Machine-learning estimates, not calculations

Q: What does surrogate r2SCAN+rVV10 give for a L12 ThRh$_{3}$(111)/hexagonal Cr$_{2}$AlC(0001) stack?
A: The ideal work of separation is 4.86 J m⁻².